Estimated by a model fitted to DFT

* wurtzite GaN [P63mc], Br on N's site next to Mg on Ga's site: ML-predicted hybrid DFT (HSE06) pair binding energy (positive = bound) for (Br_N-Mg_Ga)⁺ from Br_N²⁺ + Mg_Ga⁻ 1.34 eV
* 4H-silicon carbide [P6_3mc], Lu–vacancy pair moving on the Si sublattice, charge state +1: ML-estimated hybrid DFT (HSE06) migration barrier 6.48 eV
* theta-alumina [C2/m], Na_Al-N_i complex: estimated hybrid DFT (HSE06) pair binding energy (positive = bound) for neutral pair from neutral constituents 3.44 eV
* diamond cubic silicon, Li_i-N_i complex: ML-hybrid DFT (HSE06) pair binding energy (positive = bound) for (Li_i-N_i)⁰ from Li_i⁺ + N_i⁻ 1.37 eV
* monoclinic zirconia [P2_1/c], I–vacancy pair moving on the O sublattice, charge state +3: estimated DFT (r2SCAN) migration barrier 2.44 eV
* rutile TiO2 [P42/mnm], P on O's site next to Zn on Ti's site: surrogate hybrid DFT (HSE06) pair binding energy (positive = bound) for (P_O-Zn_Ti)⁵⁺ from P_O⁷⁺ + Zn_Ti²⁻ 1.73 eV
* zinc-blende aluminum arsenide [F-43m], Cl–vacancy pair moving on the As sublattice, charge state -1: estimated DFT (r2SCAN) migration barrier 2.79 eV
* fcc rhodium [Fm-3m], Pd–vacancy pair moving on the Rh sublattice: surrogate DFT (r2SCAN) migration barrier 1.8 eV
* ferroelectric orthorhombic hafnium oxide, Ta_Hf-Na_i complex: surrogate hybrid DFT (HSE06) (remark: shallow levels aren't counted) transition level ε(2−/3−) measured from the VBM 5.24 eV
* sphalerite-type cadmium telluride, Te_Cd-Be_i complex: ML-hybrid DFT (HSE06) (remark: shallow levels aren't counted) transition level ε(2+/0) measured from the VBM 1.36 eV
* c-boron nitride, Mo_B-Cu_i complex: surrogate hybrid DFT (HSE06) pair binding energy (positive = bound) for (Mo_B-Cu_i)²⁻ from Mo_B⁻ + Cu_i⁻ 1.69 eV
* IGZO (InGaZnO4) [P2/m], Cd_In-Nb_Zn complex, an ordered alloy: surrogate hybrid DFT (HSE06) pair binding energy (positive = bound) for (Cd_In-Nb_Zn)⁰ from Cd_In⁻ + Nb_Zn⁺ 0.41 eV
* cubic indium oxide, Zr_In-Ni_i complex: surrogate hybrid DFT (HSE06) pair binding energy (positive = bound) for (Zr_In-Ni_i)³⁺ from Zr_In⁺ + Ni_i²⁺ -0.83 eV
* HZO (HfZrO4) [Pc], Al_Hf-Fe_Hf complex, an ordered alloy: ML-predicted hybrid DFT (HSE06) (remark: shallow levels aren't counted) transition level ε(2+/+) measured from the VBM 0.4 eV
* alpha-quartz silica, As_Si-Nb_Si complex: surrogate hybrid DFT (HSE06) (remark: shallow levels aren't counted) transition level ε(2+/0) measured from the VBM 2.9 eV
* ZnSe [F-43m], C migration by the vacancy mechanism, zinc-blende, on Se's site, paired with a vacancy of Se, charge 0: surrogate DFT (r2SCAN) migration barrier 2.03 eV
* monoclinic gallium oxide, Sn_Ga-Ta_Ga complex: ML-hybrid DFT (HSE06) pair binding energy (positive = bound) for (Sn_Ga-Ta_Ga)³⁺ from Sn_Ga⁺ + Ta_Ga²⁺ -0.68 eV